# Approximate values from a learned model (not calculations)

ML-HSE06 predicts that the (1 0 0) facet of CsGaCr2O8 (C2/m) (from the bulk band edges) has an E_vac − E_VBM of 9.30 eV.

ML-HSE06 gives the (1 0 1) facet of CaWO4 (I41/a) (from the bulk band edges) an E_vac − E_VBM of 7.18 eV.

ML-HSE06 predicts that the (001) surface of K3CoSn4 (Pmmn) (from the bulk band edges) has an E_vac − E_VBM of 2.65 eV.

ML-HSE06 predicts that the (1 0 0) facet of InVO4 (I-4) (from the bulk band edges) has an E_vac − E_VBM of 9.61 eV.

ML-HSE06 predicts that the (1 0 0) facet of ordered SrTe0.5S0.5 (P4/mmm) (from the bulk band edges) has an E_vac − E_VBM of 4.86 eV.

ML-HSE06 predicts that the (1 1 -1) facet of Cu2N2O7 (C2/m) (from the bulk band edges) has an E_vac − E_VBM of 8.48 eV.

ML-HSE06 predicts that the (11-20) facet of ScWN3 (R3c) (from the bulk band edges) has an E_vac − E_VBM of 6.87 eV.

ML-HSE06 gives the (01-12) surface of AgPF6 (R-3) (from the bulk band edges) an E_vac − E_VBM of 9.05 eV.

ML-r2SCAN predicts that the (10-10) facet of CaAl9ThO15(BO3) (P63/m) (from the bulk band edges) has an E_vac − E_VBM of 7.53 eV.

ML-HSE06 gives the (010) surface of CsErGeS4 (P212121) (from the bulk band edges) (remark: 4f levels left out) an E_vac − E_VBM of 6.55 eV.

ML-r2SCAN predicts that the (1 0 0) facet of columbite-type NiNb2O6 (from the bulk band edges) has an E_vac − E_VBM of 6.54 eV.

ML-r2SCAN gives the (0 1 -1) facet of PbSn2O5 (P-1) (from the bulk band edges) an E_vac − E_VBM of 6.35 eV.

ML-HSE06 gives the (11-20) facet of BaCuIO6 (P312) (from the bulk band edges) an E_vac − E_VBM of 7.96 eV.

ML-r2SCAN+U gives the (0 1 1) facet of kotoite-type Ni3(BO3)2 (from the bulk band edges) an E_vac − E_VBM of 6.42 eV.

ML-HSE06 gives the (1 0 0) facet of Y2Ge2O7 (Fd-3m) (from the bulk band edges) an E_vac − E_VBM of 7.06 eV.

ML-r2SCAN gives the (0 0 1) facet of Ra2Sn (Pnma) (from the bulk band edges) an E_vac − E_VBM of 2.12 eV.

ML-r2SCAN gives the (010) surface of CaZr2O2(PO4)2 (P21/c) (from the bulk band edges) an E_vac − E_VBM of 7.74 eV.

ML-r2SCAN+rVV10 gives the (201) surface of Ca3GaSb3 (Cmce) (from the bulk band edges) an E_vac − E_VBM of 3.85 eV.

ML-r2SCAN+U gives the (1 1 0) facet of Co(NbO)2(AsO4)2 (P21/c) (from the bulk band edges) an E_vac − E_VBM of 7.45 eV.

ML-r2SCAN+rVV10 gives the (1 1 0) facet of TcCl4 (P2/c) (from the bulk band edges) an E_vac − E_VBM of 7.29 eV.

ML-r2SCAN+rVV10 gives the (0 1 0) facet of Bi3GaTe6 (Cmc21) (from the bulk band edges) an E_vac − E_VBM of 5.16 eV.

ML-HSE06 gives the (21-31) facet of Sr3LaFeO6 (R-3c) (from the bulk band edges) an E_vac − E_VBM of 4.78 eV.

ML-HSE06 predicts that the (001) surface of RbScP2S7 (C2) (from the bulk band edges) has an E_vac − E_VBM of 5.72 eV.

ML-r2SCAN+rVV10 predicts that the (0 1 0) facet of LuTe2 (Pnnm) (from the bulk band edges) has an E_vac − E_VBM of 5.11 eV.